Output of a DFT surrogate for known or invented materials

1. ordered SnTe0.5Se2.5 (P-3m1): ML-r2SCAN+rVV10 enthalpy of formation -0.2 eV atom⁻¹
2. AlRh5Ir (P4/mmm): ML-r²SCAN enthalpy of formation -0.2 eV atom⁻¹
3. InAlN (In fraction 0.0625)/In0.125Al0.3125Ga0.5625N interface grown on GaN(0001): ML-HSE06 + SOC (remark: this method failed a lab check) E_c(second layer) - E_c(first layer) -1.0 eV
4. amorphous Hf0.51Zr0.18Ga0.17Al0.14O1.845: ML-r²SCAN (remark: a learned potential made the glass) ε(0) 17
5. Ca3ZrSi2O9 (P21/c), N on O's site: ML-DD-RSH-CAM (remark: further charges may be stable) acceptor level (1-/0) above E_v 3.6 eV
6. YBa3 (I4/mmm): ML-r²SCAN enthalpy of formation 0.1 eV atom⁻¹
7. Li9SiSn2Bi3 (P-421c): ML-GGA-PBEsol G 23 GPa
8. lanthanum chromium oxide (Pnma), (121) face: ML-r2SCAN+rVV10 surface energy per unit area 1.7 J/m^2